Crystal & Theory & Remark & Ideal work of separation [J/m²] \\
\hline
antifluorite K2Te(110)/tetragonal BaTiO3(110) stack & ML-r2SCAN+rVV10 & this method failed a lab check & 0.75 \\
hexagonal Mo2GaC(0001)/cubic HfC(100) stack & ML-r2SCAN+rVV10 & this method failed a lab check & 3.89 \\
cubic LaMg(110)/monoclinic YTaO4(001) stack & ML-r2SCAN+rVV10 & this method failed a lab check & 1.52 \\
1T-PdTe2(0001)/cubic ThN(110) stack & ML-r2SCAN+rVV10 & this method failed a lab check & 2.04 \\
tetragonal Sn(110)/tetragonal MoO2(100) stack & ML-r2SCAN+rVV10 & this method failed a lab check & 0.82 \\
tetragonal ZrAl3(001)/orthorhombic BiVO4(010) stack & ML-r2SCAN+rVV10 & this method failed a lab check & 1.90 \\
Fm-3m Ni(110) on R-3c LaAlO3(10-14) & ML-r2SCAN+rVV10 & this method failed a lab check & 1.90 \\
tetragonal CuAl2(101)/orthorhombic CaH2(100) stack & ML-r2SCAN+rVV10 & this method failed a lab check & 1.22 \\
cubic ScF3(100)/orthorhombic Bi2O2S(021) stack & ML-r2SCAN+rVV10 & this method failed a lab check & 0.68 \\
cubic CdTe(111)B/rhombohedral HgIn(11-20) stack & ML-r2SCAN+rVV10 & this method failed a lab check & 0.76 \\
cubic TiC(100)/tetragonal GeO2(110) stack & ML-r2SCAN+rVV10 & this method failed a lab check & 0.93 \\
CsCl-type TbZn(110)/tetragonal Pb2ZrTiO6(110) [perovskite (100)] stack & ML-r2SCAN+rVV10 & this method failed a lab check & 2.30 \\
Fm-3m Ag(100) on Pnnm RuP2(101) & ML-r2SCAN+rVV10 & this method failed a lab check & 2.13 \\
fcc Ag(111)/orthorhombic InPO4(001) stack & ML-r2SCAN+rVV10 & this method failed a lab check & 1.25 \\
B2 YAg(100)/chalcopyrite CaGeN2(001) stack & ML-r2SCAN+rVV10 & this method failed a lab check & 3.36 \\
spinel ZnAl2S4(111)/orthorhombic InS(010) stack & ML-r2SCAN+rVV10 & this method failed a lab check & 1.02 \\
Pm-3m TbMg(100) on Pm-3m YZn(100) & ML-r2SCAN+rVV10 & this method failed a lab check & 2.59 \\
cubic ScF3(110)/rhombohedral RbNdO2(10-14) stack & ML-r2SCAN+rVV10 & this method failed a lab check & 0.93 \\
hexagonal Ti(10-11)/rhombohedral BaTiO3(11-20) stack & ML-r2SCAN+rVV10 & this method failed a lab check & 2.76 \\
TiSi2(010) (Cmcm)/rhombohedral CrI3(0001) stack & ML-r2SCAN+rVV10 & this method failed a lab check & 0.99 \\
tetragonal WB(001)/orthorhombic RbO(011) stack & ML-r2SCAN+rVV10 & this method failed a lab check & 0.49 \\
monoclinic BaTi2O5(10-1)/δ-NbN(100) stack & ML-r2SCAN+rVV10 & this method failed a lab check & 1.61 \\
hexagonal PtSn(10-11)/cubic Ge(111) stack & ML-r2SCAN+rVV10 & this method failed a lab check & 2.30 \\
P-3m1 MgO2H2(0001) on Cmcm Ta3N5(001) & ML-r2SCAN+rVV10 & this method failed a lab check & 1.16 \\